Rough figures, taken from calculations and perturbed at random

| crystal | symmetry | system | method | remark | result |
|---|---|---|---|---|---|
| litharge-type SnO | - | interstitial Ge, q = +2 | approximate r2SCAN | - | migration barrier (within the (0 0 1) plane) 1.07 eV |
| polar orthorhombic HfO2 | - | Si_Hf substitution paired with an extra, interstitial oxygen atom | approximate HSE06 | - | fixed-charge binding energy (q = 0) 0.91 eV |
| α-Al2O3 | - | Y on Al's site next to a vacancy of O | approximate HSE06 | - | binding energy of the complex formed via Y_Al(0) + v_O(+2) → Y_Al–v_O(+2) 0.44 eV |
| bcc Nb | - | Pt_Nb bound to a nearest-neighbour Nb vacancy | approximate r2SCAN | - | migration energy (in all three dimensions) 1.37 eV |
| 4H-SiC | P63mc | H_i defect paired with a vacancy left by a missing C atom at nearest-neighbour distance | approximate HSE06 | - | transition level for +3/+1 relative to the VBM 0.66 eV |
| WS2 | P63/mmc | He migration by the interstitial mechanism, bulk 2H, charge 0 | approximate r2SCAN | - | kinetic barrier to long-range diffusion (within the (0 0 1) plane) 0.87 eV |
| SnO2 | P42/mnm | N_int [+1], rutile, unpaired electrons: 2 | approximate r2SCAN | If the spin changes on the way, to 0 unpaired electrons, the barrier in r2SCAN could be as low as 1.06 eV; If the spin changes on the way, to 0 unpaired electrons, the barrier in HSE06 could be as low as 1.03 eV | migration barrier (along [1 -1 0]) 1.36 eV |
| zinc-blende CdTe | - | nearest-neighbor pair of Na at a Cd site and a Cl atom occupying a Te site | approximate HSE06 | - | binding energy for all-neutral constituents 2.73 eV |
| wurtzite AlN | P63mc | S occupying one N site with Sc at a site normally held by Al as its nearest neighbour | approximate HSE06 | - | complex binding energy with E_F at the valence band's top -0.26 eV |
| HfZrO4 | Pc | nearest-neighbour pair of La at a site normally held by Zr and Al substituting for Hf, an ordered alloy | approximate HSE06 | Al_Hf–La_Zr(0) can rearrange into a lower defect; the host may rearrange around Al_Hf–La_Zr(0); Al_Hf–La_Zr can rearrange into a lower defect | charge-neutral pair binding energy 1.64 eV |
| monoclinic ZrO2 | - | Cl atom occupying an O site next to an O vacancy | approximate HSE06 | - | transition level above valence band (+3/+2) 3.75 eV |
| h-BN | - | B atom occupying a N site paired with a Be atom occupying a B site | approximate HSE06 | - | energy lowering upon pairing, B_N(0) + Be_B(0) → B_N–Be_B(0) 2.09 eV |
| hexagonal La2O3 | - | Hf on the La site | approximate HSE06 | - | ε(+1/-1) referenced to the valence band edge 4.93 eV |
| bixbyite In2O3 | - | complex of Hf on the In site and an In vacancy | approximate HSE06 | - | binding energy (positive if they attract) (Hf_In(+1) + v_In(-3) → Hf_In–v_In(-2)) 1.56 eV |
| Si2N2O | Cmc21 | V_N vacancy paired with interstitial H | approximate HSE06 | v_N–H_i can rearrange into a lower defect; v_N can rearrange into a lower defect | binding energy of the pair in charge state +2 -0.06 eV |
| zinc-blende ZnS | - | vacancy on the Zn sublattice adjacent to the Zn monovacancy | approximate HSE06 | v_Zn–v_Zn can rearrange into a lower defect | transition level above valence band (-2/-3) 1.88 eV |
| hafnon, HfSiO4 | - | F_O–V_O complex in charge state +1 | approximate HSE06 | - | kinetic barrier to long-range diffusion (in all three dimensions) 3.9 eV |
| rock-salt TiN | - | Ag_Ti with a neighbouring V_Ti | approximate r2SCAN | - | migration barrier (in all three dimensions) 3.15 eV |
| α-quartz SiO2 | - | nearest-neighbor pair of interstitial H and substitutional S on the O sublattice | approximate HSE06 | - | binding energy of the -1 complex 0.69 eV |
| Cu2O | Pn-3m | Cl_O-V_O complex | approximate HSE06 | - | +1/0 level, VBM-referenced 1.31 eV |
| zinc-blende GaSb | - | nearest-neighbor pair of the Sb vacancy and Ga at a Sb site | approximate HSE06 | Ga_Sb–v_Sb(0) may not be converged; Ga_Sb–v_Sb can rearrange into a lower defect | energy of the 0/-1 transition below the conduction band bottom 0.88 eV |
| diamond cubic Si | Fd-3m | Zn_Si substitutional defect directly beside substitutional Sb on the Si site | approximate HSE06 | - | binding energy (positive if they attract) (Sb_Si(+1) + Zn_Si(-2) → Sb_Si–Zn_Si(-1)) 1.14 eV |
| beta-Ga2O3 | C2/m | substitutional magnesium on the gallium sublattice next to interstitial hydrogen | approximate HSE06 | - | neutral-state association energy 4.4 eV |
| GeO2 | P3121 | interstitial Mg atom, q = +2, α-quartz | approximate r2SCAN | - | migration energy (along [0 0 1]) 0.67 eV |